Machine-learning estimates for known or invented materials.

ML-r²SCAN+U gives a V_O[0] center in SnTiO3 (No. 11) (O-rich limit) a formation energy of 5.15 eV.
ML-r2SCAN gives the (010) face of RuB4 (No. 58) a work function of 5.06 eV.
ML-r2SCAN gives the (112) face of LaRh2PdB (No. 123) a work function of 3.64 eV.
ML-r²SCAN+rVV10 predicts that CsNaThPbS4 (No. 15) has an electron effective mass of 0.96 m_e.